Learned estimates of DFT results for real and hypothetical materials.

When ScRhBi intermetallic in P2₁/m is calculated with ML-DFT (r2SCAN), the phonon-limited resistivity at 300 K is 53 μΩ cm. When a (111̄)-oriented surface of In₃Al₈AsP₁₂ in P1 is calculated with ML-r²SCAN+rVV10, the surface energy is 1.0 J/m2. We ran ML-r²SCAN+rVV10 on Mg2Bi4TeS7 in Pmc21 and found that its mean electron mass is 0.3 m_e. When tetragonal Co₂B(101) deposited on orthorhombic SrSnO₃(010) is calculated with ML-r²SCAN+rVV10 with HSE06 band edges (remark: this method failed a lab check), the electron barrier is 0.8 eV. When Bi₂AlS (bismuth aluminum sulfide) in P3̄m1 is calculated with ML-DFT (r2SCAN), the energy of formation is -0.4 eV/atom. When melt-quenched amorphous B₁₇Te₆₂Se₂₁ is calculated with ML-r²SCAN with HSE06's shift (remark: a learned potential made the glass; this method failed a lab check), the predicted Tauc gap is 0.8 eV. We ran ML-HSE06 + spin-orbit coupling on the InSb–In₀.₅₆₂₅Al₀.₃₁₂₅Ga₀.₁₂₅Sb heterointerface, pseudomorphic on InAs₀.₆₂₅P₀.₃₇₅(001) (remark: this method failed a lab check) and found that its hole barrier from the first layer into the second is 0.3 eV. We ran ML-r²SCAN with hybrid band edges on amorphous Si0.9B0.1O1.42N0.35 on Si (remark: a learned potential made the glass; this method failed a lab check) and found that its electron barrier is 2.8 eV. We ran ML-r²SCAN+rVV10 on a (102)-oriented surface of RaCdPF in P4/nmm and found that its ionization energy is 3.5 eV. We ran ML-r²SCAN+rVV10 on the neutral calcium vacancy in Ba₂SrCaTe₄ (barium strontium calcium telluride) in P2/m (under calcium-rich conditions) and found that its defect formation energy is 6.4 eV. We ran ML-DFT (r2SCAN) on Cs₂Tl₂B₉Se₉ in Pnn2 and found that its hole mass is 2.3 m_e. We ran ML-r²SCAN+rVV10 with HSE06 band edges on hexagonal AuSn(101̄1) deposited on tetragonal PtS(101) (remark: this method failed a lab check) and found that its electron barrier is 0.8 eV. When the In₀.₇₅Al₀.₀₆₂₅Ga₀.₁₈₇₅As₀.₆₈₇₅P₀.₃₁₂₅–Al₀.₅Ga₀.₅As₀.₄₃₇₅Sb₀.₅₆₂₅ heterointerface, pseudomorphic on In₀.₆₈₇₅Al₀.₃₁₂₅As(001) is calculated with ML-HSE06 + spin-orbit coupling (remark: this method failed a lab check), the electron barrier from the first layer into the second is 0.9 eV. When the (110) surface of Lu2TiO5 in C2/c (from the bulk band edges) is calculated with ML-hybrid DFT (HSE06), the ionization energy is 7.3 eV. We ran ML-r²SCAN with HSE06 band edges on F on Se's site in ZnAlPSe in R3m (in the growth that favours it most) (remark: further charges may be stable) and found that its formation energy with Fermi level in mid gap is 1.7 eV. When Sr₄SiN₄ in Cmce is calculated with ML-DFT (r2SCAN), the predicted band gap is 1.3 eV.